formula; symmetry; theory; modulus of rigidity [GPa]
Ti23AsC3S37; P21/m; ML-DFT-r2SCAN; 37.7
Sr₅Zn₃; I4/mcm; ML-DFT-r2SCAN; 8.7
As₂CoMo; Pnma; ML-DFT-PBEsol; 102
Al₃MgPTe₄; P1; ML-DFT-r2SCAN; 21.7